These calculated values have been blurred a little, so none is exact.

According to approximate r2SCAN+rVV10 with HSE06 band edges, the hole barrier from the lower sheet into the upper for a Mo$_{0.75}$W$_{0.25}$Se$_2$/HfSe$_2$ heterobilayer (remark: this method failed a lab check: barrier for holes) equals -0.66 eV.
At the approximate HSE level, the binding energy (positive if they attract) (between neutral defects) for a fluorine–hafnium defect pair (F$_\text{O}$–Hf$_\text{Al}$) in rhombohedral perovskite lanthanum aluminate is -0.2 eV.
Approximate r2SCAN+rVV10 with HSE06 band edges predicts the hole barrier for a P2$_1$/c MoO$_2$(010) contact on Pm$\bar{3}$m SrZrO$_3$(100) (remark: this method failed a lab check: a barrier's change between two metals on one substrate) to be about 1.51 eV.
Approximate HSE | a vacancy–hydrogen defect pair (V$_\text{O}$–H$_\text{i}$) in alpha-alumina (remark: the atom fills the vacancy) | binding energy (positive if they attract) (Fermi level at mid-gap) | 3.3 eV
According to approximate r2SCAN+rVV10 with HSE06 band edges, the electron barrier from the lower sheet into the upper for a Mo$_{0.75}$W$_{0.25}$S$_2$/ZrSSe heterobilayer equals 0.92 eV.
This section concerns sulfur replacing silicon at site 3 (surrounded by 3 Ti and 3 Si) in atomic plane 2 of sample 11 of an amorphous Ti$_{0.50}$Si$_{0.50}$ contact on silicon, whose shift of the electron barrier in approximate r2SCAN (Ansatz, on VASP's structure, k points: 4) is -0.06 eV.
Result for arsenic occupying Ge or Si lattice sites at the interface of Si$_{0.75}$Ge$_{0.25}$ on (110)-oriented silicon (0.6 x 10^14 cm^-2) (remark: the alloy is an ordered stand-in), approximate r²SCAN level, segregation energy (from the interior of Si): about 0.04 eV.
We report the approximate r²SCAN solute-vacancy binding energy (positive if they attract) for diffusion of the Cu$_\text{Rh}$-V$_\text{Rh}$ complex in cubic rhodium (Fm$\bar{3}$m, fcc) as about 0.00 eV.
Checked the approximate HSE segregation energy (from the interior of Ge) for Zn substituting for Ge or Si at the Ge/Si(111) heterointerface (1.95 x 10^14 cm^-2) and got 0.16 eV.
What does approximate r2SCAN (VASP, unrelaxed) give for the segregation energy from the bulk of phosphorus replacing silicon at site 2 (surrounded by 1 Ti and 4 Si) in atomic plane 2 of sample 26 of an amorphous Ti$_{0.50}$Si$_{0.50}$ contact on silicon? about -0.15 eV.
The entry for I4/mmm La2O2Te(103) on P-3m1 CaMg2Sb2(0001) records the approximate r2SCAN+rVV10 with HSE06 band edges valence offset (film less substrate) as -0.86 eV.
For substitutional Sb on the N site at the Al$_{0.25}$Ga$_{0.75}$N/GaN(0001) interface (2.85 x 10^14 cm^-2), the segregation energy (from the interior of Al0.25Ga0.75N) expected from approximate HSE is -0.41 eV.
